A machine-learned model estimated all of the following values to approximate the stated functional; they are not calculations or measurements. Some random noise has been added.

Method: ML-estimated HSE06; property: association energy (neutral pair from neutral constituents, energy cost of separating the pair); structure: the N_Ge-Pt_i associate in zinc blende SiGe (F-43m, modeled as an ordered alloy); value: about 2.1 eV.
ML-estimated r2SCAN | a single Na interstitial at the junction of ZrVSi and Si(110) (remark: an idealized interface) | segregation energy (minimum dopant energy over interface sites minus its energy within the semiconductor) | -0.6 eV
Question: For a substitutional sulfur impurity paired with a substitutional tantalum impurity in Ge, what is the E_b (positive means attraction) for neutral pair from neutral constituents in ML-estimated HSE06? Answer: about 1.27 eV.
ML-estimated r2SCAN predicts the bulk-to-interface transfer energy (dopant energy at the best interface site minus that in the semiconductor) for an extra Ag atom between lattice sites placed at the CaGe2 (CaSi2 type)-on-Si(111) interface (remark: an idealized interface) to be -0.7 eV.
With ML-estimated r2SCAN, the segregation energy (energy change on moving the dopant from inside the semiconductor to its most stable interface site) for one Mo atom in an interstitial position at the interface between B0.9Hf0.1O1.55 and Si(100) (remark: an idealized interface; a learned potential made the glass) is 0.1 eV.
For a pair made of Ba on the Be site and an O-site vacancy (Ba_Be–V_O) in wurtzite BeO (P6_3mc), the ML-estimated HSE06 binding energy E_b for neutral pair from neutral constituents (positive means attraction) is 4.5 eV.
According to ML-estimated HSE06, the binding energy (positive if they attract) (between neutral defects) for the N–Zn complex (N_As–Zn_Al) in B3 AlAs equals about 0.6 eV.
For the C-Bi pair (C_Ge–Bi_Ge) in tetragonal germania, the association energy (neutral defects, isolated defects minus complex) at the ML-estimated HSE06 level of theory is 1.3 eV.
Our ML-estimated r2SCAN estimate of the dopant segregation energy for one Co atom in an interstitial position at the boundary between Si(110) and a film of Hf5Ge3 (remark: an idealized interface) is -3.2 eV.
Density functional theory with ML-estimated HSE06 puts the complex binding energy (energy cost of separating the pair) for neutral defects for the complex formed by a Ru interstitial defect and a Na dopant on a Si site (Ru_i–Na_Si) in zinc blende Si0.5Ge0.5 (F-43m, an ordered alloy) at 2.28 eV.
Question: For diamond-cubic Ge (Fd-3m) containing interstitial F attached to a monovacancy with one In substituted in its first shell, what is the incremental binding energy (separate cluster and interstitial minus the combined complex, all neutral) in ML-estimated HSE06? Answer: 1.56 eV.
The ML-estimated r2SCAN functional places the bulk-to-interface segregation energy for Sn on the Si sublattice at the Si(100) face beneath a layer of Tl (remark: an idealized interface) at about -0.77 eV.
The ML-estimated r2SCAN result for the relaxed interfacial work of separation of NiAl(110) on VSi-ended V3Si(001) with 9.2 B atoms per square nanometre trapped beneath the film (remark: not checked against measurements) is about 3.2 J m-2.
The table lists the ML-estimated r2SCAN dopant segregation energy for the ScGe/Si(100) interface with an extra S atom between lattice sites (remark: an idealized interface) as -2.3 eV.
Applied to Ca_Si–Mn_Si in silicon, ML-estimated HSE06 gives the E_bind for neutral pair from neutral constituents (energy released on pairing) as 1.94 eV.
The ML-estimated HSE06 binding energy Eb (neutral pair from neutral constituents, energy released on pairing) for the Zn_i-V_Si associate in β-N4Si3 (P63/m, no. 176) is 8.8 eV.
Within ML-estimated HSE06, the total binding energy (fully separated minus clustered, neutral charge states throughout) for the vacancy-centred Sn3V cluster in α-Ge comes to 1.49 eV.
